compound & space group & method & S-wave velocity V_S [km s⁻¹] \\
\hline
BaRh8 & I4/mmm & ML-r2SCAN meta-GGA & 2.56 \\
Zr2Cu3 & I4/mmm & ML-r2SCAN meta-GGA & 2.29 \\
orthorhombic PtTlO3 & Pnma & ML-r2SCAN meta-GGA & 2.07 \\
tetragonal Au3Fe4Sc4Mg3Y4 & I-4m2 & ML-r2SCAN meta-GGA & 2.16 \\
monoclinic Zn2WLa2 & C2/m & ML-r2SCAN meta-GGA & 1.57 \\
tetragonal RaTlO3 & I4/mcm & ML-r2SCAN meta-GGA & 2.06 \\
tetragonal Pd4Pt3RuLa2 & P-4m2 & ML-r2SCAN meta-GGA & 1.96 \\
TiZn6Cr3Sn2 & P21212 & ML-r2SCAN meta-GGA & 2.63 \\